{"compound": "AlxGa1−xAs (x = 0.6875)/In0.3125Ga0.6875As0.9375P0.0625 heterojunction on a (110) GaAs substrate", "method": "ML-HSE06 with spin–orbit coupling", "remark": "this method failed a lab check", "CBO (In0.3125Ga0.6875As0.9375P0.0625 relative to Al0.6875Ga0.3125As) [eV]": -0.47}
{"compound": "In0.3125Ga0.6875As0.125Sb0.875/Al0.8125Ga0.1875As0.125Sb0.875 heterojunction on a (001) InSb substrate", "method": "ML-HSE06 with spin–orbit coupling", "remark": "this method failed a lab check", "CBO (Al0.8125Ga0.1875As0.125Sb0.875 relative to In0.3125Ga0.6875As0.125Sb0.875) [eV]": 0.74}
{"compound": "Al0.5Ga0.5Sb/In0.3125Al0.6875As0.125Sb0.875 on In0.6875Ga0.3125Sb(001)", "method": "ML-HSE06 with spin–orbit coupling", "remark": "this method failed a lab check", "CBO (In0.3125Al0.6875As0.125Sb0.875 relative to Al0.5Ga0.5Sb) [eV]": 0.17}
{"compound": "GaAs/InAs heterojunction on a (001) ZnTe substrate", "method": "ML-HSE06 with spin–orbit coupling", "remark": "this method failed a lab check", "CBO (InAs relative to GaAs) [eV]": -0.26}
{"compound": "GaAs0.625P0.1875Sb0.1875/ZnS1−xSex (x = 0.75) heterojunction on a (001) Si0.03125Ge0.84375Sn0.125 substrate", "method": "ML-HSE06 with spin–orbit coupling", "remark": "this method failed a lab check", "CBO (ZnS0.25Se0.75 relative to GaAs0.625P0.1875Sb0.1875) [eV]": 0.09}
{"compound": "HgxZn1−xS (x = 0.5625)/InxGa1−xP (x = 0.75) heterojunction on a (001) GaAs0.1875P0.8125 substrate", "method": "ML-HSE06 with spin–orbit coupling", "remark": "this method failed a lab check", "CBO (In0.75Ga0.25P relative to Hg0.5625Zn0.4375S) [eV]": 0.78}
{"compound": "Zn0.6875Cd0.3125Se/In0.125Al0.875As on Al0.1875Ga0.8125P(110)", "method": "ML-HSE06 with spin–orbit coupling", "remark": "this method failed a lab check", "CBO (In0.125Al0.875As relative to Zn0.6875Cd0.3125Se) [eV]": 0.01}
{"compound": "In0.125Ga0.875As0.0625P0.9375/AlP heterojunction on a (001) GaAs substrate", "method": "ML-HSE06 with spin–orbit coupling", "remark": "this method failed a lab check", "CBO (AlP relative to In0.125Ga0.875As0.0625P0.9375) [eV]": -0.48}